All results below come from a machine-learned surrogate that estimates what the named method would give; none is a calculation or measurement. Some random noise has been added.

The segregation energy (final minus initial energy as the dopant leaves the semiconductor interior for the best interface site) that ML-estimated DFT (r2SCAN) assigns to an extra chlorine atom between lattice sites at the interface of SrSi on Si(110) (remark: an idealized interface) is -4.1 eV.
The ML-estimated DFT (r2SCAN) bulk-to-interface segregation energy for one zirconium atom in an interstitial position at the junction of W and Si(110) (remark: an idealized interface) is -2.40 eV.
For reference, the ML-estimated r2SCAN+rVV10 impurity-modified work of separation for a film of Ca(111) on TiSi(210) with titanium at 9.6 atoms per nm² at the interface (remark: this method has passed no lab check, and failed one on pairs that react) is 2.00 J/m².
The entry for a S(Si)-Mn(i) pair in Si records the ML-estimated hybrid DFT (HSE06) association energy (positive if bound) for neutral defects as 1.05 eV.
Here the relaxed film-substrate work of separation for Ba(110) on TaN-terminated Ta2N(10-11) with boron impurities at 7.1e14 cm⁻² trapped beneath the film (remark: not checked against measurements) is given by ML-estimated DFT (r2SCAN) as about 1.7 J/m².
Using ML-estimated DFT (r2SCAN), we find that the work of separation for an overlayer of In(101) on TiO2-terminated SrTiO3(001) with 6.6 atoms of zirconium per square nanometre at the buried interface (remark: not checked against measurements) is 2.4 J/m².
If you need the work of separation after relaxation for TiN(110) coated with Cu(111), with a sheet density of 3.2e14 oxygen atoms per cm² at the boundary (remark: this method has passed no lab check, and failed one on pairs that react), ML-estimated r2SCAN+rVV10 gives 1.53 J/m².
This section concerns a layer of CuPd(110) on a substrate of Mo2N(001) with fluorine at a dose of 9.7e14 cm^-2 sandwiched between them (remark: this method has passed no lab check, and failed one on pairs that react), whose relaxed work of separation in ML-estimated r2SCAN+rVV10 is 0.9 J/m².
For an overlayer of TiAl(101) on AlF3(01-12) with 2.8e14 atoms/cm² of chlorine at the buried interface (remark: not checked against measurements), the relaxed work of adhesion at the ML-estimated DFT (r2SCAN) level of theory is 0.4 J/m².
For the cumulative binding energy for the S2C2V complex in diamond-cubic germanium (remark: all defects neutral), the ML-estimated hybrid DFT (HSE06) value is about 5.0 eV.
Entry for a Bi–N defect pair (Bi_Ge–N_Si) in zinc-blende Si0.5Ge0.5 (alloy with ordered site occupancy): ML-estimated hybrid DFT (HSE06) association energy (neutral pair from neutral constituents, energy released on pairing) = 1.6 eV.
In the case of the Cu(111)/RuO2(110) junction incorporating carbon at a dose of 1.1e15 cm^-2 (remark: not checked against measurements), the work of adhesion (energy per area to part the interface into relaxed surfaces, leaving the impurity where the energy is lower) from ML-estimated DFT (r2SCAN) is 0.5 J/m².
For copper at an interstitial site trapped by a single BeV defect in diamond cubic Si (Fd-3m) (remark: all defects neutral), the interstitial trapping energy at the ML-estimated hybrid DFT (HSE06) level of theory is 3.3 eV.
In the ML-estimated r2SCAN+rVV10 description of a layer of Au(001) on a substrate of VC(001) with 10.6 atoms of manganese per square nanometre sandwiched between them (remark: this method has passed no lab check, and failed one on pairs that react), the film-substrate work of separation (including relaxation, with the impurity remaining on the surface where it is more stable) is 3.76 J/m².
Evaluating the binding energy of the added interstitial for the defect in diamond cubic Si (Fd-3m) made by adding interstitial titanium to the SnV cluster (remark: all defects neutral) with ML-estimated hybrid DFT (HSE06) gives 2.2 eV.
ML-estimated DFT (r2SCAN) | a single phosphorus atom replacing Si in the interfacial region of Hf5Ga3/Si(100) (remark: an idealized interface) | segregation energy (energy change on moving the dopant from inside the semiconductor to its most stable interface site) | -1.3 eV
Question: For the (Te_O–Bᵢ) defect complex in beta-Ga₂O₃, what is the binding energy (positive if they attract) (between neutral defects) in ML-estimated hybrid DFT (HSE06)? Answer: about -1.89 eV.
